Estimated by a model fitted to DFT

ML-predicted hybrid DFT (HSE06) gives a F–P defect pair (F_i–P_Ga) in gallium(III) nitride (GaN) (remark: shallow levels aren't counted) a (−/+) charge transition level above the VBM of 3.17 eV. ML-estimated hybrid DFT (HSE06) gives a vacancy–Mn defect pair (Vac_La–Mn_La) in rhombohedral lanthanum aluminum oxide a binding energy of the complex (Mn_La^{•} + Vac_La′′′ ⇌ (Mn_La-Vac_La)′′, positive means attraction) of 0.79 eV. ML-predicted hybrid DFT (HSE06) gives a Li–vacancy defect pair (Li_i–Vac_B) in h-boron nitride (remark: shallow levels aren't counted) a (−/0) charge transition level above the VBM of 1.45 eV. ML-predicted hybrid DFT (HSE06) gives a Re–Ga defect pair (Re_Al–Ga_N) in aluminum nitride (AlN) (remark: shallow levels aren't counted) a (5+/6+) charge transition level above the VBM of 0.15 eV.